Machine-learning estimates, not calculations

{"formula": "HfO2", "sg": "Pca21", "case": "C_O-P_Hf complex", "xc": "ML-estimated HSE06", "remark": "shallow levels aren't counted", "transition level above valence band (-3/-5) [eV]": 5.58}
{"formula": "α-quartz SiO2", "case": "nearest-neighbour pair of one Na atom in an interstitial position and a single Ca atom replacing Si", "xc": "ML-predicted HSE06", "complex binding energy, Ca_Si(-1) + Na_i(+1) → Ca_Si–Na_i(0) [eV]": 1.82}